Machine-learning estimates, not calculations

Cu3VS4(100) (P-43m) with a Cu3TaS4(100) (P-43m) overlayer; ML-predicted r²SCAN+rVV10; work of separation: 1.35 J/m^2
I4/mmm TiAl3(001) on C2/m Ga4GeO8(20-1); ML-predicted r²SCAN+rVV10 (remark: this method failed a lab check: work of separation); work of separation: 1.17 J/m^2
LaOCl(001) (P4/nmm) with a TiN(100) (Fm-3m) overlayer; ML-predicted r²SCAN+rVV10 (remark: this method failed a lab check: work of separation); work of separation: 0.6 J/m^2
Ba2ZrS4(110) (I4/mmm) with a NbAs(103) (I4_1md) overlayer; ML-predicted r²SCAN+rVV10 (remark: this method failed a lab check: work of separation); work of separation: 0.79 J/m^2
La(111) (Fm-3m) with a Mo(110) (Im-3m) overlayer; ML-predicted r²SCAN+rVV10; work of separation: 3.13 J/m^2
MgIn2S4(100) (Fd-3m) with a Bi2TeO6(010) (Cmce) overlayer; ML-predicted r²SCAN+rVV10; work of separation: 1.17 J/m^2
P63/mmc Zr2InN(10-10) on Cmce KO(110); ML-predicted r²SCAN+rVV10 (remark: this method failed a lab check: work of separation); work of separation: 0.36 J/m^2
ZnSb(010) (Pbca) with a Bi(0001) (R-3m) overlayer; ML-predicted r²SCAN+rVV10 (remark: this method failed a lab check: work of separation); work of separation: 0.41 J/m^2